NiRhCu3 (Cc) / ML-r²SCAN / ε2 at 1.5 eV excluding the intraband (Drude) term: 33.6